Estimates for ideal, clean interfaces

When the Co2Si-type Ni₂Ge(001)/tetragonal Fe₂B(001) interface is calculated with ML-estimated r2SCAN+rVV10, the work of separation W_sep is 4.36 J/m2.